Rough figures, taken from calculations and perturbed at random.

Within the approximate HSE06 + SOC approximation, the valence band step from CdTe to Cd0.0625Mg0.9375Te for Cd0.0625Mg0.9375Te/CdTe on CdTe(001) takes the value -0.72 eV.
The table lists the approximate HSE06 hybrid DFT migration energy (E_m) for three-dimensional transport for Al interstitial migration in cubic BN (F-43m, zinc-blende, triply positive) as about 2.26 eV.
What does approximate r2SCAN+rVV10 with HSE06 band edges give for the valence band step from LaOI to WTeS of a LaOI/WTeS heterobilayer (remark: this method failed a lab check: barrier for holes)? about 1.30 eV.
Applied to Si on Hf's site next to a vacancy of Hf in HfO2 (Pca21) (remark: the host may rearrange around Si_Hf–v_Hf(0); the host may rearrange around Si_Hf–v_Hf(-2)), approximate HSE06 hybrid DFT gives the (2−/0) transition level above the valence band as about 1.7 eV.
Q: What is the approximate r2SCAN meta-GGA segregation energy per point defect for a Σ13(320) grain boundary in molybdenum with one sulfur atom occupying interstice 3 and another replacing the host atom at the compressed site? A: -2.2 eV.
The predicted valence band step from YScO3 to BeO for the hexagonal BeO(0001)A/orthorhombic perovskite YScO3(110) interface, using approximate r2SCAN+rVV10 with HSE06 band edges, is about -1.74 eV.
The metastable (0/+) donor level below the conduction band for Ca substituting for Zr next to C substituting for O (CaZr–CO) in monoclinic ZrO2 (remark: the host may rearrange around C_O–Ca_Zr(+1)), according to approximate HSE06 hybrid DFT, is 2.01 eV.
Modelling a tetragonal CaMoO4(112)/cubic PbSe(111) stack with approximate r2SCAN+rVV10, one finds that the ideal work of separation is about 0.56 J m-2.
